Predictions of a model fitted to DFT for possibly hypothetical materials:

ML-r2SCAN meta-GGA run on NiFe3Cr8S16 (space group P-4m2) finished: cohesive energy = 4.3 eV/atom
ML-r2SCAN+rVV10 run on triclinic GeMg₃O₁₇Sb₃ (space group P1̄) finished: cohesive energy = 4.3 eV/atom
ML-r2SCAN meta-GGA run on orthorhombic Au₃K₂O₈Si₄ (space group Cmme) finished: cohesive energy = 5.3 eV/atom
ML-r2SCAN meta-GGA run on tetragonal BiMgNi₅ (space group P4/mmm) finished: cohesive energy = 3.8 eV/atom
ML-r2SCAN+rVV10 run on orthorhombic InNaSrTe₃ (space group Cmcm) finished: cohesive energy = 3.3 eV/atom
ML-r2SCAN meta-GGA run on monoclinic AgAl₅La₂MgSn₃ (space group C2/m) finished: cohesive energy = 3.7 eV/atom
ML-r2SCAN meta-GGA run on Nb7V7Fe7Au (space group Imma) finished: cohesive energy = 5.2 eV/atom
ML-r2SCAN meta-GGA run on Sr2ThSe4 (space group Pbam) finished: cohesive energy = 5.0 eV/atom
ML-r2SCAN+rVV10 run on HoPaBN3O13 (space group P1) finished: cohesive energy = 5.4 eV/atom
ML-r2SCAN+rVV10 run on tetragonal Sb₁₀Sr₁₁ (space group I4/mmm) finished: cohesive energy = 3.6 eV/atom
ML-r2SCAN+rVV10 run on MgBrO4 (space group I-4) finished: cohesive energy = 3.1 eV/atom
ML-r2SCAN meta-GGA run on Fr2KGa3F12 (space group R-3m) finished: cohesive energy = 4.2 eV/atom
ML-r2SCAN+rVV10 run on monoclinic AlLiRa₂S₄ (space group P2₁/m) finished: cohesive energy = 4.6 eV/atom
ML-r2SCAN meta-GGA run on orthorhombic FeGeRh₄ (space group Cmmm) finished: cohesive energy = 5.3 eV/atom
ML-r2SCAN meta-GGA run on orthorhombic AlAu₂Cu₁₅Ge₃ (space group Pmmm) finished: cohesive energy = 3.9 eV/atom
ML-r2SCAN+rVV10 run on Li2AgCl3 (space group Cmc21) finished: cohesive energy = 3.3 eV/atom